Estimates, from a fitted model

# ML-estimated enthalpy of formation [eV/atom]; ML-estimated Debye temperature Θ_D [K]
CoGe<sub>3</sub> -0.11 390
Pt2Zn -0.40 270
Mg<sub>5</sub>CuS<sub>6</sub> -1.5 460
ReC4O4 -0.66 230
PTaO -1.8 420
Sc<sub>4</sub>C<sub>3</sub> -0.73 580
Rb<sub>2</sub>I<sub>4</sub>Pd -1.1 110
La7Mn3 -0.03 150
Mg<sub>3</sub>P (space group #185) -0.44 440
La<sub>6</sub>Gd<sub>2</sub>Te<sub>7</sub>O<sub>29</sub> -2.5 350
LuPd<sub>5</sub> -0.51 280
HfSnO<sub>3</sub> -2.8 270
Ga<sub>1.3</sub>In<sub>0.7</sub>O<sub>3</sub> -2.1 500
SrMo2 (space group Fd-3m) 0.28 230
K<sub>4</sub>As<sub>2</sub>O<sub>7</sub> -1.9 280
Al<sub>2</sub>FeF<sub>8</sub> -3.5 540
Be3As2 -0.28 500
Ge2Br2O -0.9 160
Mg<sub>3</sub>TeS<sub>6</sub> -1.0 320
Tl<sub>2</sub>Cr<sub>4</sub>Fe<sub>5</sub>S<sub>12</sub> -0.71 280
HSc(SiS3)2 -1.1 280
TbY<sub>3</sub>O<sub>6</sub> (space group #5) -3.9 450
Ba<sub>0.25</sub>Ca<sub>0.75</sub>F<sub>2</sub> -4.2 420
manganese dihydride (MnH2) -0.12 530